Estimates, from a fitted model

For each compound: ML-estimated band gap [eV]; ML-estimated modulus of compression [GPa]
CeBrO4 (space group Fm-3m, cubic) = 3.0 58
YSeRhO2 = 1.2 120
MgAl2S3.97O0.03 = 4.2 71
Ag2CdSnS4 = 1.8 51
Eu0.95Ba0.05O (space group Fm-3m, cubic) = 1.1 106
Mn2Si0.5Ge0.5O4 = 4.3 129
TbAlTe3 (space group Pnma, orthorhombic) = 1.2 33.2
Ce5As2Se9Cl3 = 1.7 49.8
Tb3LaWO9 = 3.6 144
Ba2NiO3 = 1.9 83
Rb2Zn4GeSe7 = 2.1 31.2
BiInCdTe = 0.18 37.8
AlZn2In3Se8 = 2.2 40.8
Zn0.79Ca0.21O (space group P63mc, hexagonal) = 3.5 119
CdC2(SN)2 = 4.0 13.5
KScTe2 = 1.7 31.9
LiGdS2 (space group I41/amd, tetragonal) = 3.4 53
Te2W3Se7Br10 = 1.5 15.3
Ag3Bi3SeBr10 = 1.9 21.6
In2PSb = 0.58 58
Li2GeTe0.3W0.7O6 = 3.9 92
Bi1.84ClILa0.16O2 = 1.9 41.5
Sb1.86Ag0.14S3 (space group Pnma, orthorhombic) = 1.6 27.3
Y2I2C = 0.8 35.3
K2CdI4 = 3.6 11.1
Ba3Bi2Co2S8 = 1.0 45.6
BaCr2GeTe6 = 0.17 34.3
Bi1.2Cd4I3Sb0.8 = 1.5 24.3
Rb2IrO2 = 1.1 45.9
K0.9Ga0.3Zn0.1Ge1.7N3 = 3.2 126
TbMn0.98V0.02SbO = 0.65 66
As2BNa3 = 1.9 20.7